Estimates only: a machine-learned model predicted what each named method would give, and no value below is a calculation or measurement. Some random noise has been added.

Checked the surrogate HSE06 pair binding energy (energy of the isolated neutral defects minus that of the neutral pair) for Sc occupying one B site next to the Hf_i defect in bulk hexagonal BN and got 2.4 eV.
When an added Fe atom on top of the layer next to a single Cl atom replacing S in monolayer WS2 is treated with surrogate HSE06, the neutral-state binding energy is about 1.7 eV.
With surrogate HSE06, the pairwise binding energy for a defect pair in Al2O3 (C2/m) with Au at an interstitial site next to W at a site normally held by Al (remark: all defects neutral) is 0.5 eV.
In surrogate HSE06, the binding energy (energy released when two neutral defects form a neutral pair) associated with one Cr atom in place of a host Si atom as a nearest neighbour of the Cl-on-C substitution in 4H-SiC is 3.3 eV.
What does surrogate HSE06 give for the binding energy (drop in energy from two distant neutral defects to one neutral pair) of a single S atom replacing N as a nearest neighbour of substitutional Ge on the B site in BN (P63/mmc)? 3.1 eV.
The surrogate HSE06 value of the pair dissociation energy (energy needed to split the neutral pair into isolated neutral defects) for the Hf-on-B substitution and a single Br atom replacing N side by side in cubic BN is about -0.34 eV.
Estimated neutral binding energy (referenced to the two isolated neutral defects, positive if pairing is favoured) for the 1NN complex of substitutional Mo on the B site with a single Si atom replacing N in cubic BN (surrogate HSE06): about 0.86 eV.
In the case of a defect pair in zinc-blende ZnS with As at a site normally held by S next to a single N atom replacing S (remark: all defects neutral), the defect-pair binding energy from surrogate HSE06 is about 1.01 eV.
Within surrogate HSE06, the neutral complex binding energy for the Cl_i defect next to Ag at an interstitial site in BN (F-43m) comes to 3.16 eV.
If you need the binding energy (separated minus paired, all defects neutral) for a defect pair in monolayer MoSe2 with Ru occupying one Mo site next to the Ta_Mo substitutional defect, surrogate HSE06 gives 1.20 eV.
Q: What is the surrogate HSE06 neutral binding energy (referenced to the two isolated neutral defects, positive if pairing is favoured) for the first-neighbour pair formed by the Mo_Si substitutional defect and an interstitial vanadium atom in 4H-SiC? A: about 3.3 eV.
